Estimated by a model fitted to DFT

Compound; Functional; Work of separation [J m⁻²]
InSiTe3(0001)/CaZn2As2(0001); surrogate r2SCAN+rVV10; 0.59